Approximate values from a learned model for materials that may not exist (not first-principles results):

At the ML-r2SCAN+U level, Mg2MnNb3W4O21 (C2/c) shows a Debye temperature TD of 467 K.
At the ML-r2SCAN+rVV10 level, Zr4Bi2Se3 (I4_1/amd, tetragonal) shows a stiffness coefficient c44 of 24.4 GPa.
At the ML-DFT (r2SCAN) level, Y5Zn2InAu4 (Immm, orthorhombic) shows an average sound velocity of 2.06 km/s.
According to ML-DFT (r2SCAN), Ba3Y2O5F2 (I4/mmm, tetragonal) has an E(VB) − E(VB−1) of 0.000 eV.